{"formula": "Pt₃Rb₂Se₄", "sg": "Fmmm", "xc": "ML-hybrid DFT (HSE06)", "electronic contribution to the dielectric constant": 6.35}
{"formula": "CrGaO₃", "sg": "Pnma", "xc": "ML-r2SCAN+U and HSE06", "electronic contribution to the dielectric constant": 4.41}
{"formula": "Ca(NH2)2", "sg": "P21/c", "xc": "ML-DFT (r2SCAN)", "electronic contribution to the dielectric constant": 2.87}
{"formula": "Cs2Np2(PO4)F7", "sg": "P21/c", "xc": "ML-DFT (r2SCAN)", "r2SCAN high-frequency relative permittivity": 2.72}
{"formula": "AlAs₄CdGaSi", "sg": "P222₁", "xc": "ML-DFT (r2SCAN)", "r2SCAN high-frequency relative permittivity": 10.6}
{"formula": "CsO₆SrTaTi", "sg": "F4̄3m", "xc": "ML-DFT (r2SCAN)", "r2SCAN high-frequency relative permittivity": 5.33}
{"formula": "Br₆CuErLi₂", "sg": "C2", "xc": "ML-DFT (r2SCAN)", "electronic contribution to the dielectric constant": 3.51}
{"formula": "Bi₃F₇HfSr₆", "sg": "R3̄m", "xc": "ML-hybrid DFT (HSE06)", "electronic contribution to the dielectric constant": 6.03}
{"formula": "F₆HgNiZn", "sg": "P3̄1c", "xc": "ML-hybrid DFT (HSE06)", "electronic contribution to the dielectric constant": 2.56}
{"formula": "HfO₃₂Zr₁₅", "sg": "P1", "xc": "ML-PBE0", "electronic contribution to the dielectric constant": 4.51}
{"formula": "BeC₂S₂Sb₂", "sg": "P1̄", "xc": "ML-r2SCAN+rVV10 and HSE06", "electronic contribution to the dielectric constant": 8.4}
{"formula": "FeMgO₆Si₂", "sg": "C2/c", "xc": "ML-r2SCAN+U and HSE06", "electronic contribution to the dielectric constant": 2.91}